Compound & Symmetry & Case & Theory & Remark & Result \\
\hline
In0.3125Ga0.6875As0.375Sb0.625/InxGa1−xSb (x = 0.1875) heterojunction on Al0.4375Ga0.5625Sb(001) & - & - & ML-HSE06 + spin-orbit coupling & this method failed a lab check & hole barrier from the first layer into the second -0.15 eV \\
amorphous SiO2/HfO2 with an oxide layer of 50% Sn and 50% Nd & - & - & ML-r2SCAN & a learned potential made the glass; this method failed a lab check; the HfO2 is largely crystalline & threshold shift -0.314 V \\
TlLaTeO & F-43m, #216 & (100) surface plane & ML-r2SCAN & - & ionization potential 4.21 eV \\
Ge16Sb30P13Te41 glass (at.%) & - & - & ML-r²SCAN with HSE06's shift & a learned potential made the glass; this method failed a lab check & predicted Tauc gap 0.45 eV \\
Y3Ag3SbS8 & R-3m, #166 & - & ML-r2SCAN & - & predicted band gap 0.00 eV \\
La2GdInO6 & P2_1/c, #14 & - & ML-r2SCAN & - & hole mass 1.81 m_e \\
Li2HfO3 & C2/c, #15 & - & ML-r2SCAN & - & bulk modulus 109 GPa \\
Sr0.5Pb0.5Hf0.75Sn0.25O3/BaxPb1−xZrO3 (x = 0.5) heterojunction on NdScO3(001) & - & - & an ML model of a dielectric-dependent hybrid + spin-orbit coupling & this method failed a lab check & hole barrier from the first layer into the second 0.08 eV \\
Li4CoGeN6 & C2, #5 & - & ML-r2SCAN & - & hole mass 1.74 m_e \\
Ca3ZnPo4 & P3 & - & ML-HSEsol & - & electronic permittivity 7.80 \\
BeCdSeS & Pc, #7 & (30-1) surface plane & an ML model of the study of adsorption in HSE06 (starting from r²SCAN's structures) & - & adsorption energy of O by HSE06 1.47 eV \\
BaGaScF & P4/nmm & - & ML-r²SCAN+rVV10 & - & predicted band gap 0.00 eV \\
Co/AlGaN2(000-1) Schottky junction & - & - & ML-r²SCAN with HSE06 band edges & this method failed a lab check & electron barrier 2.09 eV \\
Ru(Al) alloy at 800 K & - & - & ML-r2SCAN & - & free energy of segregation to grain boundaries -0.36 eV \\
Na3Tm2InSe6 & C2/m, #12 & In-site Ru, under the most favorable growth conditions for the defect & ML-r²SCAN+rVV10 with HSE06 band edges & further charges may be stable & formation energy with Fermi level in mid gap 0.46 eV \\
Sr14Si3As12 & R3, #146 & - & ML-r²SCAN+rVV10 & - & mean lattice thermal conductivity with one isotope of each element at 300 K by the Boltzmann equation in r2SCAN 1.40 W/(m K) \\